Please note that all values here are machine-learned estimates of the indicated method's results, not actual calculations or measurements. Some random noise has been added.

As for an extra Nb atom between lattice sites as a nearest neighbour of an extra Hf atom between lattice sites in zinc-blende ZnSe, the neutral-pair binding energy with surrogate HSE06 comes out at about 2.23 eV.
Surrogate HSE06 binding energy (energy released when two neutral defects form a neutral pair) for one P atom in place of a host Te atom adjacent to an extra F atom between lattice sites in zinc-blende CdTe: 0.64 eV.
Within surrogate HSE06, the defect-pair binding energy (all species neutral, positive for attraction) for a pair of adjacent defects in BN (P63/mmc) comprising a single Bi atom replacing B and interstitial N comes to 2.4 eV.
If surrogate HSE06 is used for a complex of the Al interstitial and the H interstitial at nearest-neighbour separation in CdTe (F-43m), the resulting binding energy (separated minus paired, all defects neutral) is 1.7 eV.
The entry for a complex of F substituting for Mo and the Mo vacancy at nearest-neighbour separation in monolayer MoTe2 records the surrogate HSE06 pair stabilization energy (energy saved by combining two neutral defects into a neutral complex) as 1.4 eV.
The surrogate HSE06 functional places the pair binding energy (neutral charge states, negative if unbound) for a complex of one La atom in place of a host W atom and an empty Se lattice site at nearest-neighbour separation in monolayer WSe2 at about 1.61 eV.
Within the surrogate HSE06 approximation, the binding energy (separated minus paired, all defects neutral) for interstitial Zn with one N atom in place of a host C atom as its nearest neighbour in 3C-SiC takes the value 0.6 eV.
If you need the pair dissociation energy (energy needed to split the neutral pair into isolated neutral defects) for one Br atom in place of a host N atom and one Mn atom in an interstitial position in adjacent positions in the BN (P63/mmc) lattice, surrogate HSE06 gives 1.9 eV.
With exchange and correlation described by surrogate HSE06, the binding energy (energy released when two neutral defects form a neutral pair) for the P_Sn substitutional defect adjacent to a single La atom replacing Sn in litharge-type SnO is 0.84 eV.
